Estimated by a model fitted to DFT

Crystal & Case & Functional & Remark & Result \\
\hline
polar orthorhombic HfO2 & nearest-neighbor pair of sulfur on the oxygen site and a fluorine atom occupying an oxygen site & ML-HSE06 & - & pair binding energy at total charge +7 -0.84 eV \\
4H-SiC & B on Si's site next to N on Si's site & ML-estimated HSE06 & shallow levels aren't counted & thermodynamic 0/-1 level above the valence band 2.42 eV \\